Predictions of a model fitted to DFT for possibly hypothetical materials.

- Ca5Te3O14 in Cmce: ML-r²SCAN mean electron effective mass 0.53 m_e
- NaInSi2O6 pyroxene: ML-r²SCAN electronic permittivity 2.85
- orthorhombic Pu4BN2(130) surface in Cmcm, orthorhombic: an ML model of the study of adsorption in HSE06+D4 (starting from r²SCAN's structures) adsorption energy of H by HSE06+D4 -1.05 eV
- orthorhombic Sr4MgSi2N6 in Fddd, orthorhombic, vanadium at the Mg position: ML-HSE06 (remark: further charges may be stable) transition level above valence band (+1/0) 1.76 eV
- orthorhombic La2HfCdGa2O9(112) surface in Pnma, orthorhombic, from the bulk band edges: ML-r²SCAN ionization energy 6.54 eV
- monoclinic V2TeO8 in Cm, monoclinic: ML-r²SCAN (remark: without LO-TO splitting) highest zone-center phonon frequency 1004 cm-1
- tetragonal SnSi15S32 in I-4, tetragonal: ML-r²SCAN+rVV10 bulk modulus 21.8 GPa
- monoclinic La2SnIrO6 in C2/m, monoclinic: ML-HSE06 electronic permittivity 5.08
- tetragonal Y5Ir4Rh5Au6 in I-4, tetragonal: ML-r²SCAN plasma frequency 2.29 eV
- melt-quenched amorphous B-Si-H (12 at.% Si and 8 at.% H, balance B, 1.985 g/cm3): ML-r²SCAN+rVV10 (remark: a learned potential made the glass) formation energy 0.25 eV/atom
- crystalline Ni3Ti on a-Al2O3, interfacial oxygen 2 nm⁻²: ML-r²SCAN (remark: a learned potential made the glass) unrelaxed work of separation 3.07 J/m²
- P-3m1 La2O3(0001) on P212121 BeO2H2(001): ML-r²SCAN+rVV10 (remark: this method failed a lab check) work of separation 1.15 J/m²